# Learned estimates of DFT results (not first-principles results)

Sr$_{2}$BiP$_{3}$O$_{11}$ (No. 2) was studied in ML-r2SCAN+U, where its formation enthalpy equals -2.76 eV/atom.

Within ML-r2SCAN with HSE06's shift, amorphous Hf91Pb7Y2 oxide (remark: a learned potential made the glass; this method failed a lab check) is found to have an estimated Tauc band gap of 4.78 eV.

Within ML-r²SCAN, AuTaS$_{3}$ (No. 63) is found to have a compression modulus of 103 GPa.

Within ML-HSE06+SOC, AlSb/In0.5625Al0.4375Sb on InAs0.5P0.5(001) (remark: this method failed a lab check) is found to have a conduction band offset of the second layer with respect to the first layer of -0.10 eV.

Ba$_{3}$Ti$_{9}$O$_{20}$ (No. 1) was studied in ML-r2SCAN+U, where its effective hole mass equals 17.3 m0.

Within ML-r²SCAN, MgRa(O$_{2}$)$_{2}$ (No. 163) is found to have a formation enthalpy of -1.77 eV/atom.

the GaAsSb (Sb content 68.75%)/AlAsSb (Sb content 43.75%) heterojunction (substrate: AlP$_{0.5}$Sb$_{0.5}$(110)) was studied in ML-HSE06+SOC (remark: this method failed a lab check), where its conduction band offset of the second layer with respect to the first layer equals 0.04 eV.

Within ML-PBEsol+U, Ba$_{3}$LuRu$_{2}$O$_{9}$ (No. 194) is found to have a static dielectric constant of 27.4.

ThK₂Br₈ (C2/m, no. 12) (temperature: 300) was studied in ML-r2SCAN+rVV10, where its average lattice thermal conductivity κ$_{L}$ at 300 K without isotope scattering (Boltzmann transport equation, r2SCAN) equals 0.37 W m⁻¹ K⁻¹.

a-HfSiLaZrON (22.8 at.% Hf, 6.7 at.% Si, 5.9 at.% La, 3.9 at.% Zr, 30.3 at.% O and 30.3 at.% N) was studied in ML-r²SCAN (remark: a learned potential made the glass), where its static relative permittivity equals 22.3.

KV$_{2}$SbO$_{8}$ (No. 62) was studied in ML-r²SCAN, where its static dielectric constant equals 8.8.

A neutral Te vacancy in Hg$_{2}$Te$_{2}$O$_{7}$ (No. 15) (Te-rich) was studied in ML-r²SCAN, where its formation energy E$_{f}$ equals 6.08 eV.

Within ML-r²SCAN, the (11-24) surface of Cr2TeSe (P-6m2) is found to have a WF of 4.30 eV.

The (11$\bar{2}$1) surface plane of Y$_{6}$Mn$_{4}$Fe$_{51}$C$_{7}$ (No. 162) was studied in ML-r²SCAN, where its WF equals 3.87 eV.

Within ML-r²SCAN, the (101) surface plane of LaCoIn$_{5}$ (No. 123) is found to have a surface formation energy of 0.95 J/m².

Within ML-r2SCAN+rVV10, Cs3PuS3 (P21/m) is found to have an electron effective mass of 9.1 m0.